We used a machine-learned model to estimate what the named method would give for every value below; these are not calculations or measurements. Some random noise has been added.

In the case of the Cu(111)/TiN(001) (rock salt structure) junction incorporating P at 7.0 atoms per nm² (remark: this method has passed no lab check, and failed one on pairs that react), the relaxed separation work (lower of the values for leaving the impurity on the film or on the substrate) from ML-estimated r2SCAN+rVV10 is about 1.10 J/m².
According to ML-estimated r2SCAN+rVV10, the relaxed separation work (lower of the values for leaving the impurity on the film or on the substrate) for Mo(110) on LaAlO3(10-10) (rhombohedral perovskite structure) with an amount of Cl equivalent to 0.60 ML between them (remark: this method failed a lab check: a work of adhesion's change between two substrates) equals 0.3 J/m².
The ML-estimated r2SCAN+rVV10 number for the relaxed separation work (lower of the values for leaving the impurity on the film or on the substrate) of an overlayer of In(101) on Ni2Si(210) (Co2Si structure) with 2.4e14 atoms/cm² of H at the buried interface (remark: this method has passed no lab check, and failed one on pairs that react) is 1.8 J/m².
If you need the relaxed film-substrate work of separation for Pt(111) bonded to La2O3(0001) (A-type sesquioxide structure) with 9.6e14 B atoms per square centimetre in between (remark: not checked against measurements), ML-estimated DFT-r2SCAN gives 2.1 J/m².
Within the ML-estimated r2SCAN+rVV10 approximation, the film-substrate work of separation (including relaxation, with the impurity remaining on the surface where it is more stable) for the interface between Rh(001) and PdCoO2(01-12) (delafossite structure) containing S impurities at 1.2e15 cm⁻² (remark: this method has passed no lab check, and failed one on pairs that react) takes the value about 0.6 J/m².
